Surrogate-model predictions

{"compound": "cubic SrHg(100) on a rock-salt CdO(100) substrate", "method": "ML-predicted r²SCAN+rVV10", "remark": "this method failed a lab check: work of separation", "work per unit area to separate the interface into two free surfaces [J m⁻²]": 1.44}
{"compound": "tetragonal ZrO2(001) on a tetragonal K2PtCl4(001) substrate", "method": "ML-predicted r²SCAN+rVV10", "work per unit area to separate the interface into two free surfaces [J m⁻²]": 0.23}
{"compound": "P4/mcc NbTe4(110) on P42/mcm AgTaF6(110)", "method": "ML-predicted r²SCAN+rVV10", "remark": "this method failed a lab check: work of separation", "work per unit area to separate the interface into two free surfaces [J m⁻²]": 0.27}
{"compound": "fluorite-type NiSi2(110) on a cubic TiRu(100) substrate", "method": "ML-predicted r²SCAN+rVV10", "work per unit area to separate the interface into two free surfaces [J m⁻²]": 4.25}